Machine-learning estimates, not calculations

monoclinic Al2O3(100) covered by BaSrTi2O6(110) [perovskite (100)] | ML-predicted r2SCAN+rVV10 | work of separation per unit area 2.1 J/m^2
Ti2AlN(0001) covered by Cu(100) | ML-predicted r2SCAN+rVV10 | work of separation per unit area 4.6 J/m^2
Pnma Pt3Ge2(001) on Pc Ag2ZnSiS4(010) | ML-predicted r2SCAN+rVV10 (remark: this method failed a lab check: work of separation) | work of separation per unit area 0.7 J/m^2
Be(0001)/Mo-ended A15-type Mo3Si(001) interface | ML-predicted r2SCAN+rVV10 (remark: this method has passed no lab check, and failed one on pairs that react) | interface separation energy 3.3 J/m^2
BaPd(010) covered by Ta4AlC3(0001) | ML-predicted r2SCAN+rVV10 | work of separation per unit area 1.5 J/m^2
Pm-3m LaCd(110) on I-42d MgGeP2(001) | ML-predicted r2SCAN+rVV10 (remark: this method failed a lab check: work of separation) | work of separation per unit area 2.1 J/m^2
ilmenite-type CaSnO3(01-12) covered by YSe(100) | ML-predicted r2SCAN+rVV10 (remark: this method failed a lab check: work of separation) | work of separation per unit area 2.1 J/m^2
AgInSe2(103) covered by HoS(100) | ML-predicted r2SCAN+rVV10 (remark: this method failed a lab check: work of separation) | work of separation per unit area 1.1 J/m^2
YScO3(001) covered by HfRu(110) | ML-predicted r2SCAN+rVV10 (remark: this method failed a lab check: work of separation) | work of separation per unit area 2.6 J/m^2
Re(0001)/C(0001) (graphite type) interface | ML-predicted r2SCAN+rVV10 (remark: this method failed its lab check) | interface separation energy 0.7 J/m^2
rhombohedral BaTiO3(11-20) covered by Mo(110) | ML-predicted r2SCAN+rVV10 (remark: this method failed a lab check: work of separation) | work of separation per unit area 1.8 J/m^2
SrPd2(111) covered by TbMg(111) | ML-predicted r2SCAN+rVV10 | work of separation per unit area 2.5 J/m^2
TaAs(001) covered by ScSi(001) | ML-predicted r2SCAN+rVV10 | work of separation per unit area 3.4 J/m^2
P63/mmc Mg(0001) on R-3c Ni3C(10-14) | ML-predicted r2SCAN+rVV10 | work of separation per unit area 2.8 J/m^2
ZrGe2(010) covered by ZrRu(100) | ML-predicted r2SCAN+rVV10 | work of separation per unit area 3.9 J/m^2
LaN(100) covered by CuCl(100) | ML-predicted r2SCAN+rVV10 | work of separation per unit area 1.5 J/m^2
Co2Al9(001) covered by Zr2Ni(110) | ML-predicted r2SCAN+rVV10 | work of separation per unit area 3.6 J/m^2
RbLaS2(10-14) covered by PdHg(111) | ML-predicted r2SCAN+rVV10 (remark: this method failed a lab check: work of separation) | work of separation per unit area 1.1 J/m^2
Mo2N(001) covered by Ag(111) | ML-predicted r2SCAN+rVV10 | work of separation per unit area 2.3 J/m^2
NaH(100) covered by ZrGeO4(001) | ML-predicted r2SCAN+rVV10 | work of separation per unit area 0.7 J/m^2
CoAl2O4(100) covered by Al(110) | ML-predicted r2SCAN+rVV10 (remark: this method failed a lab check: work of separation) | work of separation per unit area 2.2 J/m^2
MgSiAs2(110) covered by La2O2S(01-11) | ML-predicted r2SCAN+rVV10 | work of separation per unit area 0.8 J/m^2
Pm-3m SrHg(110) on Cmcm TaB(001) | ML-predicted r2SCAN+rVV10 | work of separation per unit area 2 J/m^2
CoAl(110)/Zr-ended orthorhombic perovskite-type SrZrO3(010) interface | ML-predicted r2SCAN+rVV10 (remark: this method failed a lab check: a work of adhesion's change between two substrates) | interface separation energy 1.3 J/m^2